Properties predicted by machine learning for real and hypothetical materials (not simulated directly)

Calculations on the (30-31) face of Ni4CaC in P6/mmm with an ML model of the study of adsorption in HSE06+D4 (starting from r2SCAN's structures) yield a HSE06-D4 adsorption energy of CO of -2.68 eV.

Calculations on the (110) face of Mo2Sn3Ga10Se5 in I-42d with an ML model of the study of adsorption in HSE06 (starting from r2SCAN+rVV10's structures) yield an E_ads of CO (HSE06) of -1.22 eV.

Calculations on the (11-20) face of Ta2HfYC4 in P3m1 with ML-r2SCAN yield a fluorine adsorption energy calculated with the r²SCAN functional of -2.55 eV.

With ML-RPBE, we obtain for the (01-15) face of Al4Ge3 in R-3m a ΔE_O (RPBE) of -1.34 eV.

Calculations on the (100) face of PtBaP in P2_13 with ML-RPBE yield a ΔE_O (RPBE) of -0.65 eV.

Calculations on the (100) face of Sn2In3Eu3O8 in I4/mmm with ML-RPBE yield a ΔE_C (RPBE) of 4.06 eV.

Calculations on the (112) face of Zr20CN4 in Cmcm with ML-RPBE yield a DFT-RPBE CO adsorption energy of -3.29 eV.

Calculations on the (001) face of Li6MnAg4Te4Pd in Amm2 with an ML model of the study of adsorption in HSE06+D4 (starting from r2SCAN+rVV10's structures) yield a ΔE_H* (HSE06+D4) of 0.59 eV.

With ML-RPBE, we obtain for the (11-20) surface of Cs4CaCl6 in R-3c a ΔE_N (RPBE) of 2.69 eV.

With ML-RPBE, we obtain for the (112) face of ZnFe4B4 in Immm a ΔE_S (RPBE) of -1.43 eV.

Calculations on the (001) face of PdZr3Si in Cmmm with ML-r2SCAN yield an oxygen adsorption energy calculated with the r²SCAN functional of -3.47 eV.

Calculations on the (110) face of SrLaAs2PdAu in P4/m with ML-RPBE yield a ΔE_N (RPBE) of 0.73 eV.

With an ML model of the study of adsorption in HSE06 (starting from r2SCAN's structures), we obtain for the (20-1) surface of La2O3 in C2/m an E_ads of OH (HSE06) of 1.45 eV.

Calculations on the (105) face of Ga4Ru5Fe in P4/mmm with ML-r2SCAN yield a hydrogen adsorption energy calculated with the r²SCAN functional of -0.73 eV.

Calculations on the (010) face of Fe5MoHf6 in Cmmm with ML-RPBE yield a ΔE_H (RPBE) of -0.91 eV.

With ML-BEEF-vdW, on RPBE's structures, we obtain for the (010) surface of Ti8V2GaN5 in Pmma a H adsorption energy (BEEF-vdW) of -0.68 eV.

Calculations on the (001) face of PtTa2 in I4/mcm with ML-BEEF-vdW, on RPBE's structures yield a F adsorption energy (BEEF-vdW) of -1.99 eV.

With an ML model of the study of adsorption in HSE06+D4 (starting from r2SCAN+rVV10's structures), we obtain for the (01-12) surface of InLaN2 in R-3m a ΔE_O* (HSE06+D4) of 0.79 eV.

Calculations on the (40-1) face of Pb5Ag3LaSr in Cm with an ML model of the study of adsorption in HSE06+D4 (starting from r2SCAN's structures) yield a ΔE_F* (HSE06+D4) of -1.92 eV.

Calculations on the (0001) face of Ni8CoSc3 in R3m with ML-r2SCAN yield a hydrogen adsorption energy calculated with the r²SCAN functional of -0.86 eV.

Calculations on the (102) face of SnGa2CdAs4 in I-42m with ML-BEEF-vdW, on RPBE's structures yield an E_ads of OOH (BEEF-vdW) of 3.33 eV.

With an ML model of the study of adsorption in HSE06 (starting from r2SCAN's structures), we obtain for the (010) face of Bi3Mg in Imm2 a nitrogen adsorption energy calculated with the HSE06 hybrid functional of 1.35 eV.

With ML-r2SCAN, we obtain for the (10-14) face of Co3Fe in R-3c a hydrogen adsorption energy calculated with the r²SCAN functional of -0.61 eV.

With an ML model of the study of adsorption in HSE06 (starting from r2SCAN's structures), we obtain for the (010) face of CuRh2Mg in C2/m a hydrogen adsorption energy calculated with the HSE06 hybrid functional of -0.90 eV.